Output of a DFT surrogate for possibly hypothetical materials (not simulated directly):

ML-DFT (r2SCAN) run on CoRhScO4 (space group #166), at 300 kelvin finished: isotopically pure κ_ph = 25.0 W/m-K
ML-r2SCAN+rVV10 run on UW7O24 (space group P-31m) finished: isotopically pure average lattice thermal conductivity at 300 K (r2SCAN, BTE) = 5.9 W/m-K
ML-r2SCAN+U run on CuTiO3 (copper titanate) (space group #73), at 300 kelvin finished: isotopically pure κ_ph = 6.9 W/m-K
ML-r2SCAN+U run on Ni3PoO6 (space group #33), at 300 kelvin finished: isotopically pure κ_ph = 4.7 W/m-K